Surrogate-model predictions (not first-principles results).

[ML-r²SCAN+U and HSE06] Dy₂MnTiO₆ (space group P2₁/c, #14): total infrared intensity = 10614 km/mol
[ML-DFT (r2SCAN)] yttrium orthoniobate (space group P2/c, #13): total infrared intensity = 6814 km/mol